Machine-learning estimates, not calculations

crystal, case, functional, binding energy for Nb_Hf(-1) + Li_i(+1) → Nb_Hf–Li_i(0) [eV]
monoclinic HfO2, Nb_Hf-Li_i complex, ML-estimated HSE06, 0.54